Output of a DFT surrogate for materials that may not exist (not calculations):

1. largely disordered LuTi–Al$_{2}$O$_{3}$ interface: ML-r2SCAN (remark: a learned potential made the glass) unrelaxed W$_{sep}$ 4.68 J m-2
2. crystalline RuZrC$_{2}$–HfSiO$_{4}$ interface: ML-r2SCAN (remark: a learned potential made the glass) unrelaxed W$_{sep}$ 1.21 J m-2
3. ZrTl3 on amorphous HfO2: ML-r2SCAN (remark: a learned potential made the glass) unrelaxed W$_{sep}$ 1.07 J m-2
4. CaCd–ZrO$_{2}$ interface: ML-r2SCAN (remark: a learned potential made the glass) unrelaxed W$_{sep}$ 2.79 J m-2
5. Pt3W on amorphous SiO2: ML-r2SCAN (remark: a learned potential made the glass) unrelaxed W$_{sep}$ 0.48 J m-2
6. largely disordered Sc$_{3}$Zr–Al$_{2}$O$_{3}$ interface, interfacial oxygen 7 nm⁻²: ML-r2SCAN (remark: a learned potential made the glass) unrelaxed W$_{sep}$ 2.91 J m-2
7. largely disordered Al3Cd on amorphous Al2O3: ML-r2SCAN (remark: a learned potential made the glass) unrelaxed W$_{sep}$ 1.68 J m-2
8. Mn3Al on amorphous HfO2: ML-r2SCAN (remark: a learned potential made the glass) unrelaxed W$_{sep}$ 2.27 J m-2
9. Ca$_{3}$Ru–HfO$_{2}$ interface: ML-r2SCAN (remark: a learned potential made the glass) unrelaxed W$_{sep}$ 2.74 J m-2
10. Ti$_{3}$Fe–HfO$_{2}$ interface: ML-r2SCAN (remark: a learned potential made the glass) unrelaxed W$_{sep}$ 3.81 J m-2
11. Mg$_{3}$Ti–Al$_{2}$O$_{3}$ interface, interfacial oxygen 7 nm⁻²: ML-r2SCAN (remark: a learned potential made the glass) unrelaxed W$_{sep}$ 2.53 J m-2
12. largely disordered BeZr–Al$_{2}$O$_{3}$ interface, interfacial oxygen 4.5 nm⁻²: ML-r2SCAN (remark: a learned potential made the glass) unrelaxed W$_{sep}$ 3.04 J m-2
13. GaSi on amorphous SiO2: ML-r2SCAN (remark: a learned potential made the glass) unrelaxed W$_{sep}$ 0.49 J m-2
14. crystalline Zr3Sc on amorphous HfO2 with 4.5 O/nm² between them: ML-r2SCAN (remark: a learned potential made the glass) unrelaxed W$_{sep}$ 3.71 J m-2
15. BaNb–ZrO$_{2}$ interface: ML-r2SCAN (remark: a learned potential made the glass) unrelaxed W$_{sep}$ 2.69 J m-2
16. Ga3Y on amorphous Al2O3: ML-r2SCAN (remark: a learned potential made the glass) unrelaxed W$_{sep}$ 1.47 J m-2
17. RuRe–HfSiO$_{4}$ interface: ML-r2SCAN (remark: a learned potential made the glass) unrelaxed W$_{sep}$ 1.20 J m-2
18. BiNb on amorphous SiO2: ML-r2SCAN (remark: a learned potential made the glass) unrelaxed W$_{sep}$ 0.04 J m-2
19. crystalline Re on amorphous HfO2 with 4.5 O/nm² between them: ML-r2SCAN (remark: a learned potential made the glass) unrelaxed W$_{sep}$ 2.01 J m-2
20. Rh$_{3}$Cr–Al$_{2}$O$_{3}$ interface, interfacial oxygen 7 nm⁻²: ML-r2SCAN (remark: a learned potential made the glass) unrelaxed W$_{sep}$ 1.70 J m-2
21. crystalline Nb$_{3}$TaN$_{4}$–Al$_{2}$O$_{3}$ interface: ML-r2SCAN (remark: a learned potential made the glass) unrelaxed W$_{sep}$ 0.96 J m-2
22. crystalline Ta$_{3}$W–Al$_{2}$O$_{3}$ interface: ML-r2SCAN (remark: a learned potential made the glass) unrelaxed W$_{sep}$ 3.23 J m-2
23. Al$_{3}$Lu–HfSiO$_{4}$ interface: ML-r2SCAN (remark: a learned potential made the glass) unrelaxed W$_{sep}$ 1.61 J m-2
24. crystalline WZrC$_{2}$–HfO$_{2}$ interface, interfacial oxygen 4.5 nm⁻²: ML-r2SCAN (remark: a learned potential made the glass) unrelaxed W$_{sep}$ 3.04 J m-2